Surrogate-model predictions

AlAs, interstitial tungsten diffusion, q = +1 | ML-predicted r2SCAN meta-GGA | migration barrier 1.26 eV
beta-Si3N4 (P63/m), C_{N}–Mn_{Si} center | ML-estimated HSE06 hybrid DFT | binding energy (positive if they attract) (C_N(0) + Mn_Si(+1) → C_N–Mn_Si(+1)) 0.44 eV
orthorhombic YF3, interstitial iron diffusion, q = +2 | ML-estimated r2SCAN meta-GGA | migration barrier 1.48 eV
diamond cubic Si (Fd-3m), Mn on Si's site next to interstitial Ni | surrogate HSE06 hybrid DFT | binding energy (positive if they attract) (Fermi level at the valence band's top) 0.29 eV
HfO2 (Pca21), Al on Hf's site next to interstitial O | ML-predicted HSE06 hybrid DFT | binding energy (positive if they attract) (Al_Hf(-1) + O_i(-2) → Al_Hf–O_i(-3)) 0.2 eV
cubic Y2O3 (Ia-3), F on O's site next to P on O's site | surrogate HSE06 hybrid DFT | binding energy (positive if they attract) (Fermi level at mid-gap) 0.6 eV
zinc-blende InP (F-43m), Sc on In's site next to a vacancy of P | estimated HSE06 hybrid DFT | binding energy (positive if they attract) (Fermi level at the conduction band's bottom) 0.1 eV
cubic Sc2O3 (Ia-3), N on O's site next to Na on Sc's site | estimated HSE06 hybrid DFT | binding energy (positive if they attract) (N_O(+4) + Na_Sc(-2) → N_O–Na_Sc(+2)) 3.04 eV
tetragonal rutile SnO2, Sb_{Sn}–Sr_{Sn} center | ML-HSE06 hybrid DFT (remark: shallow levels aren't counted) | transition level above valence band (+2/+1) 0.03 eV
Rh, vacancy-assisted diffusion of substitutional silver on rhodium sites | surrogate r2SCAN meta-GGA | migration barrier 1.84 eV
beta-Ga2O3 (C2/m), Sn on Ga's site next to interstitial Na | ML-predicted HSE06 hybrid DFT (remark: shallow levels aren't counted) | transition level above valence band (+2/0) 4.13 eV
3C-SiC, vacancy-assisted diffusion of substitutional chromium on carbon sites, q = -1 | estimated r2SCAN meta-GGA | migration barrier 4.65 eV
AlN (P63mc), Se migration by the vacancy mechanism, wurtzite, on N's site, paired with a vacancy of N, charge +2 | estimated HSE06 hybrid DFT | migration barrier 4.91 eV
rutile TiO2, vacancy-assisted diffusion of substitutional arsenic on oxygen sites, q = -1 | ML-estimated r2SCAN meta-GGA | migration barrier 2.49 eV
zircon (ZrSiO4), Nb_{Zr}–V_{O} center | estimated HSE06 hybrid DFT | binding energy (positive if they attract) (Fermi level at the valence band's top) -0.33 eV
tetragonal SrTiO3 (I4/mcm), N_{O}–N_{O} center | ML-predicted HSE06 hybrid DFT | binding energy (positive if they attract) (Fermi level at the conduction band's bottom) -0.16 eV
CuAu-I ordered InGaAs2 (P-4m2), K on In's site next to interstitial H, an ordered alloy | ML-HSE06 hybrid DFT (remark: shallow levels aren't counted) | transition level above valence band (0/-1) 0.09 eV
CdTe, interstitial chromium diffusion, q = +3 | ML-estimated HSE06 hybrid DFT | migration barrier 0.97 eV
zinc blende Si0.5Ge0.5, F_{Si}–P_{Si} center, long-range-ordered alloy | ML-predicted HSE06 hybrid DFT | binding energy (positive if they attract) (F_Si(0) + P_Si(+1) → F_Si–P_Si(+1)) 0.48 eV
hexagonal BN, interstitial lanthanum diffusion, q = +3 | surrogate r2SCAN meta-GGA | migration barrier 0.96 eV
sinoite (Si2N2O), Al_{Si}–Li_{i} center | surrogate HSE06 hybrid DFT | binding energy (positive if they attract) (Al_Si(-1) + Li_i(+1) → Al_Si–Li_i(0)) 1.03 eV
zinc blende ZnS, Si_{Zn}–Cr_{i} center | ML-HSE06 hybrid DFT (remark: shallow levels aren't counted) | transition level below conduction band (+2/+1) 1.45 eV
ZnTe, Hf_{Zn}–Cl_{i} center | estimated HSE06 hybrid DFT (remark: shallow levels aren't counted) | transition level above valence band (+1/-1) 1.73 eV
alpha-Al2O3, Sc_{Al}–Y_{Al} center | ML-estimated HSE06 hybrid DFT (remark: shallow levels aren't counted) | transition level above valence band (+1/0) 0.56 eV
quartz-type GeO2, Ba_{Ge}–Ga_{O} center | surrogate HSE06 hybrid DFT | binding energy (positive if they attract) (between neutral defects) 5.36 eV
baddeleyite (ZrO2), Mg_{Zr}–W_{Zr} center | ML-estimated HSE06 hybrid DFT | binding energy (positive if they attract) (Mg_Zr(-2) + W_Zr(+2) → Mg_Zr–W_Zr(0)) 1.09 eV
GaN, Hf_{Ga}–Sc_{Ga} center | surrogate HSE06 hybrid DFT | binding energy (positive if they attract) (Hf_Ga(+1) + Sc_Ga(0) → Hf_Ga–Sc_Ga(+1)) 0.1 eV
ZnSe (F-43m), Br migration by the interstitial mechanism, zinc-blende, charge +1 | surrogate r2SCAN meta-GGA | migration barrier 0.63 eV
wurtzite ZnO (P63mc), Cl on O's site next to interstitial Li | ML-predicted HSE06 hybrid DFT | binding energy (positive if they attract) (Cl_O(+1) + Li_i(+1) → Cl_O–Li_i(+2)) -0.43 eV
HfZrO4 (Pc), C on Hf's site next to Ti on Hf's site, an ordered alloy | ML-HSE06 hybrid DFT (remark: shallow levels aren't counted) | transition level above valence band (-3/-5) 5.1 eV
2H-WSe2 (P63/mmc), C on W's site next to Mo on W's site | ML-predicted HSE06 hybrid DFT | binding energy (positive if they attract) (C_W(0) + Mo_W(0) → C_W–Mo_W(0)) -0.02 eV
bixbyite In2O3 (Ia-3), P on O's site next to Zn on In's site | ML-estimated HSE06 hybrid DFT | binding energy (positive if they attract) (P_O(+1) + Zn_In(-1) → P_O–Zn_In(0)) 1.34 eV